amorphous Fe52Co23Zr25 by ML-r2SCAN (remark: a learned potential made the glass) -> gravimetric density 7.60 g/cc
a-Ge49Sb11Se29Te11 by ML-r²SCAN+rVV10 (remark: a learned potential made the glass) -> gravimetric density 5.17 g/cc
a-Si0.63La0.29Ti0.08O1.855 by ML-r²SCAN+rVV10 (remark: a learned potential made the glass) -> gravimetric density 3.79 g/cc
a-Y0.42Hf0.4Al0.12Ti0.06O1.73 by ML-r²SCAN+rVV10 (remark: a learned potential made the glass) -> gravimetric density 6.76 g/cc
a-Mg0.6Sn0.4O1.4 by ML-r²SCAN+rVV10 (remark: a learned potential made the glass) -> gravimetric density 4.92 g/cc
amorphous Sn69Sb17Zn14 oxide by ML-r²SCAN+rVV10 (remark: a learned potential made the glass) -> gravimetric density 6.40 g/cc
amorphous Ni61P17N22 by ML-r2SCAN (remark: a learned potential made the glass) -> gravimetric density 6.68 g/cc
amorphous Si40Zr37As23 oxide by ML-r²SCAN+rVV10 (remark: a learned potential made the glass) -> gravimetric density 3.69 g/cc
amorphous Hf55Ge20Pb18Fe7 oxide by ML-r²SCAN+rVV10 (remark: a learned potential made the glass) -> gravimetric density 7.91 g/cc
a-La0.47Nb0.32Hf0.21O1.925 by ML-r²SCAN+rVV10 (remark: a learned potential made the glass) -> gravimetric density 6.36 g/cc
a-Li0.84La0.16O0.66 by ML-r²SCAN+rVV10 (remark: a learned potential made the glass) -> gravimetric density 3.59 g/cc
a-SiAlCaOxNy (Si:Al:Ca = 63:26:11, O:N = 42:58) by ML-r²SCAN+rVV10 (remark: a learned potential made the glass) -> gravimetric density 2.93 g/cc
a-SiNaOxNy (Si:Na = 92:8, O:N = 72:28) by ML-r²SCAN+rVV10 (remark: a learned potential made the glass) -> gravimetric density 2.50 g/cc
amorphous Ge12Te73S15 by ML-r²SCAN+rVV10 (remark: a learned potential made the glass) -> gravimetric density 5.15 g/cc
amorphous Sr62Si38 oxide by ML-r²SCAN+rVV10 (remark: a learned potential made the glass) -> gravimetric density 3.91 g/cc
a-As30Ge11Sb46Si13 by ML-r²SCAN+rVV10 (remark: a learned potential made the glass) -> gravimetric density 5.32 g/cc